Rough figures, taken from calculations and perturbed at random

monoclinic HfO₂, defect pair of a Si-on-Hf substitution and a La-on-Hf substitution; approximate HSE; pairing energy (Fermi level in the middle of the gap, positive = bound): 0.78 eV